Surrogate-model predictions

compound	theory	remark	separation work [J m⁻²]
ScS (100) (Fm-3m) on a BaTe3 (001) (P-42_1m) substrate	surrogate r2SCAN+rVV10	this method failed a lab check: work of separation	0.79
LaAlO3 (10-14) (R-3c) on a TlF (100) (Pbcm) substrate	surrogate r2SCAN+rVV10	-	0.55